Crystal & Symmetry & Case & Method & Specific surface energy [J m-2] \\
\hline
(010)-oriented KV₃Te₃ surface & P1̄ & - & ML-r²SCAN+rVV10 & 0.3 \\
(021)-oriented Tm₂NiGe₆ surface & Cmce & - & ML-r2SCAN & 1.2 \\
(112̄0)-oriented HgMgO₂ surface & R3̄m & - & ML-r2SCAN & 0.7 \\
Sc6ZrN7 & C2/m & (100) surface & ML-r2SCAN & 1.4 \\
(110)-oriented MgBeGe₂Sb₄ surface & I4̄ & - & ML-r2SCAN & 0.6 \\
(1̄32)-oriented ZnGeO₃ surface & P1 & - & ML-r2SCAN & 1.1 \\
(201̄)-oriented BaYb₂Mo₄O₁₆ surface & C2/c & - & ML-r2SCAN & 0.5 \\
(001)-oriented LaMgPdGe₂ surface & I4̄m2 & - & ML-r2SCAN & 1.3 \\